Machine-learning estimates, not calculations

According to ML-HSE06 hybrid DFT, I on O's site next to interstitial Cr in monoclinic ZrO2 (P21/c) has a binding energy (positive if they attract) (I_O(-1) + Cr_i(0) → I_O–Cr_i(-1)) of 0.76 eV.
According to ML-predicted HSE06 hybrid DFT, the N_{C}–Sb_{Si} pair in 3C-CSi (F-43m) has a binding energy (positive if they attract) (between neutral defects) of 0.34 eV.
According to ML-HSE06 hybrid DFT, the In_{Ge}–Fe_{i} pair in diamond-cubic Ge (Fd-3m) has a binding energy (positive if they attract) (In_Ge(-1) + Fe_i(+1) → In_Ge–Fe_i(0)) of 0.45 eV.
According to ML-estimated HSE06 hybrid DFT, As on O's site next to Sc on Hf's site in HfO2 (Pca21) has a binding energy (positive if they attract) (between neutral defects) of 2.33 eV.
According to ML-HSE06 hybrid DFT, the Fe_{Al}–Ta_{Al} pair in alpha-Al2O3 (R-3c) has a binding energy (positive if they attract) (Fe_Al(-1) + Ta_Al(-2) → Fe_Al–Ta_Al(-3)) of 0.62 eV.
At the ML-predicted HSE06 hybrid DFT level, N on O's site next to Zn on Si's site in Si2N2O (Cmc21) shows a binding energy (positive if they attract) (N_O(-1) + Zn_Si(-2) → N_O–Zn_Si(-3)) of -1.83 eV.
According to ML-estimated HSE06 hybrid DFT, the F_{O}–Fe_{Sn} pair in rutile O2Sn (P42/mnm) has a binding energy (positive if they attract) (Fermi level at mid-gap) of 0.21 eV.
According to ML-estimated HSE06 hybrid DFT, the C_{Mo}–In_{Mo} pair in 2H-MoS2 (P63/mmc) has a binding energy (positive if they attract) (C_Mo(-1) + In_Mo(-1) → C_Mo–In_Mo(-2)) of 0.55 eV.